Estimates, from a fitted model

# ML-estimated band gap [eV]; ML-estimated Debye temperature [K]; ML-estimated formation enthalpy [eV atom⁻¹]
MgLu$_{2}$O$_{6}$: 5.1 430 -2.9
Sm3WBr3O6: 3.3 290 -3.0
BaMn$_{1.9}$Fe$_{0.1}$O$_{3}$ (Immm): 3.0 380 -2.4
Y$_{2}$SrS$_{4}$: 3.0 320 -2.4
SnS$_{1.69}$Se$_{0.31}$: 1.9 220 -0.52
Cs$_{2}$Sn$_{3}$Bi$_{0.8}$Sb$_{1.2}$S$_{10}$: 2.0 190 -0.67
Ga$_{1.9}$Pb$_{0.1}$O$_{3}$: 4.6 520 -2.2
Eu0.83Sr0.17O: 1.2 350 -3.2
AuKF$_{3}$ (C2/m): 2.0 180 -1.8
Ca5V2O10 (P21/c): 3.0 490 -3.1
NaGaS2: 3.6 270 -1.2
TiS$_{3}$H$_{2}$ (C2/m): 1.6 280 -0.78
Zn0.97Co0.03S: 3.6 340 -1.0
NbKSe$_{3}$: 0.78 170 -1.0
Sr$_{5}$Ta$_{1.38}$Nb$_{2.62}$O$_{15}$: 4.0 420 -3.3
NaSi$_{2}$As$_{3}$: 1.6 250 -0.29
Cu1.7Ag0.3ZnSnS4: 1.5 300 -0.58
CdPd$_{0.2}$Cr$_{1.8}$Se$_{4}$: 1.1 230 -0.70
Cs2KSb: 1.2 120 -0.54
Sr2.4Ca0.6Se3ClO8: 4.6 300 -2.1
NbN$_{0.99}$Br$_{0.01}$O: 2.1 590 -1.9
In$_{0.85}$Ga$_{0.15}$P: 1.6 320 -0.37
K$_{2}$SbSe$_{4}$Cu$_{2}$: 1.4 190 -0.68
Al0.26Ga0.74Sb: 1.0 280 -0.24